amorphous Al2O3/ZrO2-doped HfO2 (10.5 mol% Al2O3 and 9.9 mol% ZrO2) by ML-r²SCAN+rVV10 (remark: a learned potential made the glass) -> density ρ 8.2 g/cm³
a-ZrO2-P2O5 (29.9 mol% P2O5, balance ZrO2) by ML-r²SCAN+rVV10 (remark: a learned potential made the glass) -> density ρ 3.9 g/cm³